Surrogate-model predictions for real and hypothetical materials (not first-principles results).

an ML model of a dielectric-dependent hybrid+SOC gives the interface of AgNbO₃ with LaAl₀.₇₅Lu₀.₂₅O₃, coherently strained to (001)-oriented Sr₀.₅Ca₀.₅Zr₀.₅Ti₀.₅O₃ (remark: this method failed a lab check) a valence-band edge of AgNbO₃ above that of LaAl₀.₇₅Lu₀.₂₅O₃ of 0.6 eV. ML-r2SCAN0 predicts that Cd3BeTe4 in I-42m has a static dielectric constant of 10. ML-r2SCAN predicts that Mo₈P₅ on an AlSb(001) substrate has a specific interface energy γ_i of 1.1 J/m^2. ML-r2SCAN, quasi-harmonic to first order gives NbLi₃C in Pm-3m, cubic a mean linear thermal expansion coefficient at 300 K from r2SCAN of 20 ppm/°C. ML-r2SCAN with HSE06 band edges predicts that the Cl_S defect in SnRhS in P2₁/c, monoclinic (remark: further charges may be stable) has a transition level ε(+/0) measured from the VBM of 0.4 eV. ML-HSEsol gives C₁₅H₁₀N₄ in C2/c, monoclinic an optical dielectric constant of 3.2. ML-r2SCAN predicts that the a-Al₂O₃/crystalline ZrWC₂ interface (remark: a learned potential made the glass) has an unrelaxed work of adhesion of 1.4 J/m^2. ML-r2SCAN+rVV10 gives amorphous La92Nb8 oxynitride with 41% N (remark: a learned potential made the glass) an E_form of -2.7 eV atom⁻¹. ML-r2SCAN gives a-SiO₂/(La,Sc)O_x/a-HfO₂ (La:Sc = 50:50 in the interlayer) (remark: a learned potential made the glass; this method failed a lab check; the HfO2 is largely crystalline) a V_t shift of -0.42 V. ML-r2SCAN+rVV10 gives monolayer GaS on NiTe2 a rigid work of separation of 0.2 J/m^2. ML-G0W0 with spin-orbit coupling predicts that W₂ZrMg₆Se₂O₁₈ in P2₁2₁2₁, orthorhombic has a predicted band gap of 5.7 eV. ML-r2SCAN with HSE06 band edges gives the Si_Al defect in ordered Ga₀.₇₅Al₀.₂₅P in P-43m, cubic (in the growth limit that most favours this defect) (remark: further charges may be stable) a defect formation enthalpy with the Fermi energy at midgap of 0.1 eV. ML-r2SCAN gives Cd₂Al₂Nb₂SiSb₂Te₆ in C2/c, monoclinic an effective mass of electrons of 0.7 m0. an ML model of a dielectric-dependent hybrid+SOC predicts that the interface of KTa₀.₂₅Nb₀.₇₅O₃ with AgNbO₃, coherently strained to (001)-oriented KTaO₃ (remark: this method failed a lab check) has a valence-band edge of KTa₀.₂₅Nb₀.₇₅O₃ above that of AgNbO₃ of -0.7 eV. ML-r2SCAN+rVV10 gives Ga₂AsP(100) [zincblende (110)] with a TiO₂(112) (I4₁/amd) overlayer (remark: this method failed a lab check) a work of interfacial separation of 0.6 J/m^2. ML-r2SCAN+rVV10 gives CaSc₂O₄(001) with a V₅Si₃(110) overlayer, fit 2 (remark: this method failed a lab check) a work of interfacial separation of 1.9 J/m^2. ML-r2SCAN+rVV10 predicts that Cu₂ZnSnS₄(001) with a SrBiO₃(011) overlayer (remark: this method failed a lab check) has a work of interfacial separation of 1.3 J/m^2. ML-r2SCAN+rVV10 gives Zr₁₄H₆AgN₇O₃ in Cm, monoclinic a G of 90 GPa. ML-r2SCAN predicts that SrTe4O8 in P-4 has a formation energy from the elements of -1.4 eV atom⁻¹. ML-r2SCAN+rVV10 gives Tl3Bi2ScS6 in C2/m a predicted band gap of 1.1 eV. ML-r2SCAN+rVV10 on a learned potential's paths predicts that Cd migration by the vacancy mechanism in CdTiP2 in I-42d (charge: 2, path: the easiest) has a diffusion barrier of 0.7 eV. ML-r2SCAN with HSE06 band edges predicts that F on O's site in V2WO8 in Cm (remark: further charges may be stable) has a transition level ε(+/0) measured from the VBM of 2.3 eV. ML-r2SCAN gives Mg in the Ag matrix (T = 550 K) a free energy of solute segregation to grain boundaries of -0.1 eV. ML-r2SCAN gives Cu₃AgY₄ in R-3m, rhombohedral an incompressibility of 75 GPa. ML-r2SCAN with hybrid band edges predicts that an InSb channel with an a-Hf₀.₇B₀.₃O₁.₈₅ dielectric (remark: a learned potential made the glass; this method failed a lab check) has an electron injection barrier of 3.6 eV. an ML model of a learned potential gives amorphous Si75Mg21Ta4 oxide a ρ_mass of 2.6 g/cc. ML-HSE06 gives a BiRa₂SbO₆(001) slab in C2/m, monoclinic (from the bulk band edges) an ionisation energy of 3.7 eV. ML-r2SCAN+rVV10 predicts that Co-terminated CoSi(111) covered by Ir(111) (remark: this method failed a lab check) has a work of separation (WoS) of 4.1 J/m^2. ML-r2SCAN predicts that an YDyB₄(10-12) slab in P6/mmm, hexagonal has a γ_surf of 1.9 J/m^2. ML-r2SCAN gives Nb₂Rb₃K₅O₉ in C2/c, monoclinic an optical dielectric constant of 2.6. ML-r2SCAN predicts that CuMg₂La in Cmcm, orthorhombic has a formation energy from the elements of -0.2 eV atom⁻¹. ML-HSE06 predicts that Cu₂Bi₂O₅ in Ibam, orthorhombic has a predicted band gap of 2.7 eV.